Surrogate-model predictions for known or invented materials:

We ran ML-HSE06 + SOC on MgS0.5625Se0.3125Te0.125/AlAs0.5Sb0.5 on InP(110) (remark: this method failed a lab check) and found that its conduction band step from MgS0.5625Se0.3125Te0.125 to AlAs0.5Sb0.5 is 0.08 eV.
We ran ML-r²SCAN on Sr2CaZr4NbO8 [Pmma] and found that its formation enthalpy is -2.93 eV per atom.
When Sr4Pd5Mg3 [Fm-3m] is calculated with ML-revTPSS, the estimated bandgap is 0.00 eV.
We ran ML-r2SCAN with HSE06 band edges on the O vacancy in Ba6Nb3BiSb2O18 [Pmmn] (at the allowed chemical potentials that minimize its formation energy) (remark: further charges may be stable) and found that its formation energy with the Fermi level at midgap is 1.16 eV.